NaZnB(PO4)2 (P-1); ML-r2SCAN+U; inverse volume compressibility 51 GPa
potassium aluminate (KAlO₂) (C2/c); ML-r2SCAN meta-GGA; Young's modulus of elasticity 91 GPa
LiGdBr₄ (I4₁/a); ML-r2SCAN and HSE06; ionic dielectric constant 5.0
Th₅As₂S (Pbam); ML-r2SCAN meta-GGA; worst-axis resistivity scaling figure of merit ρ_0 × λ 33.7 ×10⁻¹⁶ Ω m²
Sr8Al8V9Ga12Au16 (Fmmm); ML-r2SCAN meta-GGA; −ε_1/ε_2 at 633 nm 0.04
FeGeNbO₆ (P4₂nm); ML-r2SCAN meta-GGA; conduction-band Fröhlich electron–phonon coupling constant 3.56
HfRh4Mg2Ge (P4/mmm); ML-r2SCAN meta-GGA; characteristic Debye temperature Θ 370 K
TaNb₅P₆ (C2/m); ML-r2SCAN meta-GGA; reflectivity (633 nm) 53.1 %
ordered Sn₀.₁₂₅Ge₀.₈₇₅Te (R3m), Ni atom occupying a Sn lattice site; ML-HSE06 hybrid DFT (remark: further charges may be stable); donor ionization energy (+1/0) 0.59 eV
ordered Sr₀.₅Ca₀.₅HfO₃ (Pmc2₁), at 300 K; ML-r2SCAN meta-GGA; median τ of heat-carrying phonons 7.9 ps
Ga₂Sn₃Pt₃Se₃S₃ (C2/m); ML-r2SCAN meta-GGA; amorphous limit of the lattice thermal conductivity 0.528 W/(m·K)
Gd₂Pd₆In₁₃ (C2/m); ML-r2SCAN meta-GGA; volume 21.3 Å^3/atom